NiPt9Sn2 (P2221) by ML-r2SCAN → predicted energy gap 0.0 eV
Pb₂ZrF₈ (No. 12) by ML-r2SCAN+U → predicted energy gap 5.2 eV